These calculated values have been blurred a little, so none is exact.

Within approximate DFT-HSE06, the highest transition-state energy among solute hops for V_Al-mediated Ge_Al diffusion in θ-aluminum(III) oxide (2- charge state) comes to about 3.60 eV.
Checked the approximate DFT-HSE06 highest transition-state energy among solute hops for V_Cd-mediated In_Cd diffusion in CdTe (cadmium(II) telluride) (1- charge state) and got about 1.82 eV.
Note that the approximate DFT-r2SCAN highest transition-state energy among solute hops for V_Ga-mediated Zn_Ga diffusion in GaAs (gallium monoarsenide) (4- charge state) (remark: The guest and the vacancy have formal charges of one sign, so they may repel, and be kept together only by the definition) is about 1.64 eV.
Method: approximate DFT-r2SCAN; property: highest transition-state energy among solute hops; structure: Mg migration by the vacancy mechanism in GaN (P63mc, wurtzite, on Ga's site, paired with a vacancy of Ga, charge -4) (remark: The guest and the vacancy have formal charges of one sign, so they may repel, and be kept together only by the definition); value: about 1.57 eV.
The highest transition-state energy among solute hops obtained with approximate DFT-r2SCAN for V_Zn-mediated In_Zn diffusion in ZnSe (zinc monoselenide) (1- charge state) is 1.07 eV.
When V_Ga-mediated Be_Ga diffusion in GaN (gallium mononitride) (4- charge state) (remark: The guest and the vacancy have formal charges of one sign, so they may repel, and be kept together only by the definition) is treated with approximate DFT-r2SCAN, the highest transition-state energy among solute hops is 1.7 eV.
The approximate DFT-HSE06 data give the highest transition-state energy among solute hops for As migration by the vacancy mechanism in BN (F-43m, zinc-blende, on N's site, paired with a vacancy of N, charge +1) as about 5.07 eV.
Method: approximate DFT-r2SCAN; property: highest transition-state energy among solute hops; structure: V_Zr-mediated Si_Zr diffusion in monoclinic zirconium(IV) oxide (4- charge state); value: about 4.54 eV.
The highest transition-state energy among solute hops obtained with approximate DFT-HSE06 for Zr migration by the vacancy mechanism in AlAs (F-43m, zinc-blende, on Al's site, paired with a vacancy of Al, charge -2) is about 0.55 eV.
Method: approximate DFT-r2SCAN; property: highest transition-state energy among solute hops; structure: V_Al-mediated In_Al diffusion in Al (aluminium); value: about 0.86 eV.
The highest transition-state energy among solute hops obtained with approximate DFT-HSE06 for V_Ga-mediated Ti_Ga diffusion in GaP (gallium monophosphide) (2- charge state) is 1.10 eV.
Applied to V_O-mediated F_O diffusion in rhombohedral lithium metatantalate (1+ charge state), approximate DFT-HSE06 gives the highest transition-state energy among solute hops as about 2.0 eV.
The entry for V_N-mediated As_N diffusion in orthorhombic disilicon dinitride oxide (1+ charge state) (remark: The program warned of excitonic_instability at the lowest form or on the highest hop, so an electronic state may not be the lowest; At the highest saddle the closed shell isn't the lowest electronic state) records the approximate DFT-HSE06 highest transition-state energy among solute hops as 4.3 eV.
Evaluating the highest transition-state energy among solute hops for V_O-mediated S_O diffusion in θ-aluminum(III) oxide (neutral charge state) (remark: At the highest saddle the closed shell isn't the lowest electronic state) with approximate DFT-r2SCAN gives about 3.81 eV.
The approximate DFT-r2SCAN highest transition-state energy among solute hops for V_Ti-mediated Ta_Ti diffusion in rock-salt titanium(IV) carbide (remark: The search reached its limit of time before it had tried every likely hop, so a lower path is likelier than usual; The C atoms round a vacancy of Ti can bond to each other in many ways, of which a search meets only some) is 6.8 eV.
